{"compound": "tetragonal La₅Ce₅Sn₃B₃", "space_group": "I4/mcm", "method": "ML-r2SCAN", "ρλ product along the best axis [×10⁻¹⁶ Ω m²]": 34.2}
{"compound": "tetragonal SrRuIrP₂", "space_group": "I4̄m2", "method": "ML-r2SCAN", "volume [Å^3/atom]": 18.6}